melt-quenched amorphous Al0.42Ti0.3Nb0.28O1.93
functional: ML-r2SCAN+rVV10
remark: a learned potential made the glass
mass per unit volume: 3.93 g cm⁻³

La2Ni3Ge4Al (P-4m2)
functional: ML-r2SCAN
ωp: 3.93 eV

Br2 F5 I1 K2 Re1 Tl2 (C2/m, No. 12)
functional: ML-r2SCAN+rVV10
mh*: 9.0 m₀

Al0.1875Ga0.8125As0.125Sb0.875/In0.5625Ga0.4375P heterojunction grown on GaAs(001)
functional: ML-HSE06+SOC
remark: this method failed a lab check
hole barrier from Al0.1875Ga0.8125As0.125Sb0.875 into In0.5625Ga0.4375P: 1.39 eV

antimonene monolayer on a Re(10-10) electrode
functional: ML-r2SCAN+rVV10
unrelaxed work of separation W_sep: 3.23 J/m2

Y7NiS5 (Cmcm), (100) surface
functional: ML-r2SCAN
E_vac − EF: 3.01 eV

Sc(AsF6)F (Imma)
functional: ML-r2SCAN and HSE06
high-frequency dielectric constant ε∞: 2.07

Ga3 Ir1 Mg3 Sn2 (P-62m, No. 189)
functional: ML-r2SCAN
predicted band gap: 0.00 eV

film of ScAl3 on ZnS(001)
functional: ML-r2SCAN
specific interfacial energy: -0.03 J/m2

CdSe/Zn0.0625Cd0.9375Se heterojunction grown on GaSb(110)
functional: ML-HSE06+SOC
remark: this method failed a lab check
electron barrier from CdSe into Zn0.0625Cd0.9375Se: 0.02 eV

Al5 Ba2 Ca1 Sr3 (P-6m2, No. 187)
functional: ML-r2SCAN
ωp: 1.93 eV

amorphous As32Ge7Te38Se23
functional: ML-HSE06
remark: a learned potential made the glass
predicted electronic band gap ignoring tail states: 1.62 eV

Dy3 La1 S6 (P2_1/m, No. 11)
functional: ML-r2SCAN and r2SCAN+rVV10
high-frequency dielectric constant ε∞: 6.28

B2 Co3 Mn1 (Cmmm, No. 65)
functional: ML-r2SCAN
ωp: 3.62 eV

amorphous Si80B14Ca6 oxynitride with 33% N
functional: ML-r2SCAN
remark: a learned potential made the glass
total dielectric constant (electronic + ionic): 5.62

Sb2Te3 monolayer on a Zn(0001) electrode
functional: ML-r2SCAN+rVV10 with HSE06 band edges
remark: this method failed a lab check
electron barrier height: -0.18 eV

AlAs0.0625P0.9375/Ge0.9375Sn0.0625 heterojunction grown on GaP(001)
functional: ML-HSE06+SOC
remark: this method failed a lab check
hole barrier from AlAs0.0625P0.9375 into Ge0.9375Sn0.0625: -2.01 eV

Y2NiPdO6 (Ccce)
functional: ML-r2SCAN+U
formation energy per atom: -2.41 eV atom⁻¹

CdS/In0.5Al0.5As on In0.4375Ga0.5625As(001)
functional: ML-HSE06+SOC
remark: this method failed a lab check
electron barrier from CdS into In0.5Al0.5As: 0.57 eV

Co3 Mo1(221) (Pm-3m, No. 221)
functional: ML-r2SCAN
E_vac − EF: 4.55 eV

amorphous Ti38Ga35Al27 oxide
functional: ML-r2SCAN+rVV10
remark: a learned potential made the glass
energy of formation: -2.85 eV atom⁻¹

melt-quenched amorphous silicon aluminum scandium titanium oxynitride (Al/(Si+Al+Sc+Ti) = 0.22, Sc/(Si+Al+Sc+Ti) = 0.2, Ti/(Si+Al+Sc+Ti) = 0.08, N/(N+O) = 0.25)
functional: an ML model of a learned potential
density (d): 2.93 g cm⁻³

Ba1 Ge1 S2 (P2_1/c, No. 14)
functional: ML-HSE06
predicted band gap: 2.50 eV

Sn(100) in contact with AlF3(10−10)
functional: ML-r2SCAN+rVV10
remark: this method failed a lab check
work of separation: 0.19 J/m2